Estimates for ideal, clean interfaces

According to surrogate r2SCAN+rVV10, P4/mbm Nb3Si2(111) on P42/mnm SnO2(101) (remark: this method failed a lab check: work of separation) has a work of separation of 3.48 J/m².